ML estimates for real and hypothetical materials (not simulated directly)

When the (001) surface plane of La$_{2}$Ta$_{3}$O$_{4}$ (P4$_{1}$2$_{1}$2) is calculated with ML-r²SCAN+rVV10, the work function φ is 2.3 eV.
When CrHfCo$_{2}$ (P4/mmm) is calculated with ML-r²SCAN, the ΔH$_{f}$ is -0.2 eV per atom.
We ran ML-r²SCAN on PdGe on Ga2AsP(001) and found that its interfacial energy is 0.9 J/m2.
When Nb$_{2}$AlPO$_{6}$F$_{4}$ (Imma) is calculated with ML-HSE, the predicted energy gap is 2.6 eV.
We ran ML-r²SCAN on BaCaAl4Bi2O11 (P21/m) and found that its hole mass is 5 m0.
We ran ML-HSE on Tl2ScBiS4 (P2/m) and found that its predicted energy gap is 1.0 eV.
We ran ML-r²SCAN on the (10-10) surface of Cs6Ge2O7 (P-3) and found that its ionization potential is 3.1 eV.
We ran ML-HSE06 with spin-orbit coupling where it matters, over all directions on ordered Mg$_{0.2}$Zn$_{0.8}$Te (P2$_{1}$) (carriers: both) and found that its CBM effective mass is 0.14 m0.
When Ba$_{6}$La$_{2}$IrPt$_{10}$ (Pmmn) is calculated with ML-r²SCAN, the bare plasma frequency ω$_{pl}$ is 2.2 eV.
When the (112) surface plane of LaSiIn$_{2}$ (Cmcm) is calculated with ML-r²SCAN, the *CO adsorption energy ΔE from r2SCAN is -0.9 eV.
We ran ML-r²SCAN+rVV10 on bilayer Pb5S2I6 (remark: this method failed a lab check) and found that its separation work is 0.22 J/m2.
We ran ML-r²SCAN on AgCoCr$_{4}$S$_{8}$ (Pmn2$_{1}$) (remark: without LO-TO splitting) and found that its highest Γ-point phonon frequency is 387 cm⁻¹.